Machine-learning estimates, not calculations

Within estimated HSE06 hybrid DFT, the Si–F complex (SiO–FO) in monoclinic ZrO2 is found to have a complex binding energy ((F_O–Si_O)^{•} from F_O^{•} + Si_O^{×}, positive if bound) of 0.33 eV.

Within estimated HSE06 hybrid DFT, Pt migration by the interstitial mechanism in LiTaO3 (R3c) (rhombohedral, charge 0) is found to have a migration barrier of 1.37 eV.

Within surrogate HSE06 hybrid DFT, the N–P complex (N_i–P_O) in monoclinic HfO2 (P2_1/c) is found to have a complex binding energy ((P_O–N_i)^{••••} from P_O^{•••} + N_i^{•}, positive if bound) of 2.66 eV.

The K–Br complex (K_i–Br_Si) in diamond cubic Si was studied in ML-predicted HSE06 hybrid DFT, where its complex binding energy ((Br_Si–K_i)^{•} from Br_Si^{×} + K_i^{•}, positive if bound) equals 0.61 eV.

Within surrogate HSE06 hybrid DFT, the Zr–Ag complex (ZrSi–AgC) in zinc-blende SiC (remark: shallow levels aren't counted) is found to have a transition level ε(-/0) measured from the VBM of 1.26 eV.

The Na–N complex (Na_i–N_O) in HfZrO4 (Pc) (chemically ordered alloy) was studied in ML-estimated HSE06 hybrid DFT, where its complex binding energy ((N_O–Na_i)′ from N_O′ + Na_i^{×}, positive if bound) equals 0.14 eV.

Within ML-estimated HSE06 hybrid DFT, As on N's site next to a vacancy of N in wurtzite AlN (P63mc) is found to have a complex binding energy (neutral pair from neutral constituents, positive if bound) of 0.94 eV.

Within surrogate HSE06 hybrid DFT, the Nb–As complex (NbAl–AsAl) in corundum (Al2O3) is found to have a complex binding energy (neutral pair from neutral constituents, positive if bound) of 0.74 eV.

Within surrogate HSE06 hybrid DFT, the N–Al complex (N_i–Al_In) in bixbyite In2O3 (Ia-3) (remark: shallow levels aren't counted) is found to have a transition level ε(+/2+) measured from the VBM of 1.44 eV.

The vacancy–Nb complex (VGe–NbGe) in argutite (GeO2) was studied in ML-estimated HSE06 hybrid DFT (remark: shallow levels aren't counted), where its transition level ε(2-/0) measured from the VBM equals 1.43 eV.

The Zn–Zn complex (ZnIn–ZnGa) in InGaZnO4 (P2/m) (chemically ordered alloy) was studied in surrogate HSE06 hybrid DFT, where its complex binding energy ((Zn_Ga–Zn_In)^{×} from Zn_Ga^{×} + Zn_In^{×}, positive if bound) equals 0.34 eV.

Ti_i diffusion in wurtzite ZnO (triply positive) was studied in estimated r2SCAN meta-GGA, where its migration barrier equals 1.15 eV.